# Approximate values from a learned model for real and hypothetical materials (not first-principles results)

At the ML-r²SCAN level, monoclinic Sn5In2Cd5O18 in P2_1/m shows a shear modulus G of 65 GPa.

At the ML-r²SCAN level, Zr2V4ZnCrGa in Pmmm shows a shear modulus G of 56 GPa.

At the ML-r²SCAN level, rhombohedral HfZn2O4 in R-3m shows a shear modulus G of 40.8 GPa.

At the ML-r2SCAN+rVV10 level, tetragonal Bi4HgSnIn6Sb2 in P4/mmm shows a shear modulus G of 12.4 GPa.

At the ML-r²SCAN level, monoclinic VTi2Mg3N6 in C2/m shows a shear modulus G of 169 GPa.

At the ML-r²SCAN level, monoclinic Ga3InCu in P2_1/m shows a shear modulus G of 18.7 GPa.

At the ML-r²SCAN level, tetragonal Cu5Er4P7 in I-42m shows a shear modulus G of 59 GPa.

According to ML-r2SCAN+rVV10, cubic PtIn2Zn3NaBa3 in Fm-3m has a shear modulus G of 16.0 GPa.

According to ML-r²SCAN, monoclinic Pd8ZnIr2 in C2/m has a shear modulus G of 66 GPa.

At the ML-r2SCAN+U level, rhombohedral Ni2BiYO6 in R3 shows a shear modulus G of 68 GPa.

According to ML-r²SCAN, cubic ZnIrCoHf in F-43m has a shear modulus G of 70 GPa.

According to ML-r²SCAN, cubic SnTi3C in Pm-3m has a shear modulus G of 68 GPa.

At the ML-r²SCAN level, monoclinic CrInCoS3 in P2_1/m shows a shear modulus G of 19.6 GPa.

According to ML-r²SCAN, tetragonal In2ZnGeN4 in P4/mbm has a shear modulus G of 71 GPa.

According to ML-r2SCAN+rVV10, orthorhombic LiK2Sb in Cmcm has a shear modulus G of 8.6 GPa.

According to ML-r2SCAN+rVV10, Li3AlAs2 in Ibam has a shear modulus G of 29.7 GPa.

At the ML-r2SCAN+rVV10 level, orthorhombic KGaSiTe2Pb2 in Pmn2_1 shows a shear modulus G of 14.9 GPa.

At the ML-r2SCAN+rVV10 level, rhombohedral Mn5Sr15As9C6 in R-3m shows a shear modulus G of 31.9 GPa.

According to ML-r2SCAN+U, monoclinic Fe7ZnSi4O16 in Cm has a shear modulus G of 50 GPa.

At the ML-r2SCAN+rVV10 level, monoclinic Ge9Bi2Sb4Te9 in Cm shows a shear modulus G of 25.5 GPa.

At the ML-r²SCAN level, trigonal Sn2AuAl2 in P3m1 shows a shear modulus G of 19.3 GPa.

According to ML-r²SCAN, trigonal VTa3O10 in P3 has a shear modulus G of 64 GPa.

According to ML-r²SCAN, tetragonal Cu3In28Sm14Ca7 in I4mm has a shear modulus G of 31.8 GPa.

At the ML-r²SCAN level, tetragonal Au9Fe2Re in P4/mmm shows a shear modulus G of 28.3 GPa.

According to ML-r²SCAN, orthorhombic Nd2Pd2Si3 in Cmcm has a shear modulus G of 63 GPa.

At the ML-r2SCAN+rVV10 level, K2VGa6SeS16 in P-1 shows a shear modulus G of 12.0 GPa.

According to ML-r2SCAN+U, monoclinic AuV2Ba3O9 in C2 has a shear modulus G of 23.5 GPa.

At the ML-r²SCAN level, tetragonal SbV5Rh2 in P-4m2 shows a shear modulus G of 103 GPa.

At the ML-r²SCAN level, orthorhombic ReScO4 in Cmmm shows a shear modulus G of 101 GPa.

At the ML-r2SCAN+rVV10 level, monoclinic C11H21NO4 in P2_1 shows a shear modulus G of 6.3 GPa.

According to ML-GGA-PBEsol, trigonal Sn2Ti2N in P-3m1 has a shear modulus G of 52 GPa.

At the ML-r²SCAN level, NbIn3 in Pmmn shows a shear modulus G of 55 GPa.